Properties predicted by machine learning (not simulated directly):

When monoclinic BaGeTiO<sub>5</sub> (space group P2<sub>1</sub>/c, monoclinic) (carriers: electrons) is calculated with ML-HSE06 with spin-orbit coupling where it matters, over all directions, the average electron effective mass is 1.47 m₀.
When the trigonal Ti<sub>4</sub>Au<sub>2</sub>C<sub>3</sub>(0001) surface (space group P-3m1, trigonal) is calculated with ML-DFT (r2SCAN), the surface energy is 0.86 J/m².
When antiperovskite Co<sub>3</sub>InN is calculated with ML-DFT (PBEsol), the room-temperature resistivity is 29.7 uOhm cm.
When β-Al0.25In0.25Ga1.5O3/β-Al1.5In0.5O3 on β-Al1.5In0.25Ga0.25O3(001) is calculated with an ML model of a dielectric-dependent hybrid+SOC (remark: this method failed a lab check), the E<sub>c</sub>(β-Al<sub>1.5</sub>In<sub>0.5</sub>O<sub>3</sub>) - E<sub>c</sub>(β-Al<sub>0.25</sub>In<sub>0.25</sub>Ga<sub>1.5</sub>O<sub>3</sub>) is 0.79 eV.
We ran ML-r²SCAN with HSE06 band edges on LaSi on AlSb(001) (remark: this method failed a lab check) and found that its Φ<sub>Bn</sub> is 0.61 eV.
We ran ML-DFT (r2SCAN) on triclinic TlLuP<sub>2</sub>S<sub>6</sub> (space group P-1, triclinic) (at 300 K) and found that its isotopically pure κ<sub>ph</sub> is 0.64 W/m·K.
We ran ML-DFT (r2SCAN) on orthorhombic Cu<sub>2</sub>Ga<sub>2</sub>GeS<sub>6</sub> (space group Fdd2, orthorhombic) and found that its effective hole mass is 1.42 m₀.
When the cubic NbMnFe<sub>4</sub>(100) surface (space group F-43m, cubic) is calculated with ML-DFT (r2SCAN), the electron work function is 4.08 eV.
When the monoclinic KNaSr<sub>2</sub>VPO<sub>8</sub>(100) surface (space group C2, monoclinic) is calculated with ML-DFT (r2SCAN), the surface energy is 0.70 J/m².
When hexagonal Y<sub>2</sub>Au<sub>4</sub>Ga<sub>5</sub> (space group P-6, hexagonal) is calculated with ML-DFT (r2SCAN), the B<sub>0</sub> is 102 GPa.
When Sb on Si's site in SiS2 (space group P21/c) is calculated with ML-r²SCAN+rVV10 with HSE06 band edges (remark: further charges may be stable), the acceptor level (0/1-) above E<sub>v</sub> is 2.17 eV.
When a missing As atom in trigonal InAl<sub>2</sub>As<sub>3</sub> (space group P3m1, trigonal) (in the growth that favours it most) is calculated with ML-r²SCAN+rVV10 with HSE06 band edges (remark: further charges may be stable), the midgap formation energy is 2.04 eV.
When GaN/In<sub>0.125</sub>Al<sub>0.25</sub>Ga<sub>0.625</sub>N grown on Al<sub>0.375</sub>Ga<sub>0.625</sub>N(10−10) is calculated with ML-HSE06+SOC (remark: this method failed a lab check), the E<sub>v</sub>(GaN) - E<sub>v</sub>(In<sub>0.125</sub>Al<sub>0.25</sub>Ga<sub>0.625</sub>N) is 0.01 eV.
We ran ML-DFT (r2SCAN) on orthorhombic LiSrMgSiN<sub>3</sub> (space group Fmmm, orthorhombic) and found that its static relative permittivity is 15.9.
When monoclinic La<sub>2</sub>SiO<sub>5</sub>(010) with a face-centered cubic Pb(100) overlayer is calculated with ML-r²SCAN+rVV10 (remark: this method failed a lab check), the work of separation is 0.50 J/m².
When amorphous (SnO<sub>2</sub>)<sub>0.81</sub>(In<sub>2</sub>O<sub>3</sub>)<sub>0.119</sub>(Al<sub>2</sub>O<sub>3</sub>)<sub>0.071</sub> is calculated with ML-r²SCAN+rVV10 (remark: a learned potential made the glass), the tensile modulus is 129 GPa.
When Ni<sub>3</sub>O<sub>2</sub>(10-11) [R32] with a cubic VN(100) overlayer is calculated with ML-r²SCAN+rVV10 (remark: this method failed a lab check), the work of separation is 2.28 J/m².
We ran ML-r²SCAN+rVV10 on B3 AlSb(111)B with a B2 TbZn(111) overlayer (remark: this method failed a lab check) and found that its work of separation is 2.52 J/m².
We ran ML-DFT (r2SCAN) on triclinic CaY<sub>2</sub>In<sub>9</sub> (space group P-1, triclinic) and found that its B<sub>0</sub> is 53 GPa.
When C on the H site in triclinic C<sub>24</sub>H<sub>36</sub>N<sub>2</sub>O<sub>6</sub> (space group P-1, triclinic) is calculated with ML-hybrid DFT (HSE06) (remark: further charges may be stable), the acceptor level (0/1-) above E<sub>v</sub> is 3.40 eV.
When the monoclinic Ti<sub>2</sub>TaAu<sub>2</sub>B<sub>4</sub>(001) surface (space group P2<sub>1</sub>/m, monoclinic) is calculated with ML-DFT (r2SCAN), the surface energy is 1.08 J/m².
We ran ML-HSEsol on BaZn3Se4 (space group Pmn21) and found that its static relative permittivity is 11.0.
We ran ML-r²SCAN+rVV10 on orthorhombic Mg<sub>2</sub>CdTeSe<sub>2</sub> (space group Cmc2<sub>1</sub>, orthorhombic) and found that its B<sub>0</sub> is 47.3 GPa.
When a TaV gate on amorphous HfO<sub>2</sub> is calculated with ML-DFT (r2SCAN) (remark: a learned potential made the glass; this method failed a lab check), the gate electrode EWF is 3.76 eV.